ML-r2SCAN+rVV10 gives Sc₆AlTe₃O₂ (space group C2/m, No. 12) a formation energy of -1.73 eV per atom.
ML-r2SCAN+rVV10 predicts that KPuAsPS₇ (space group C2/c, No. 15) has a compression modulus of 20.6 GPa.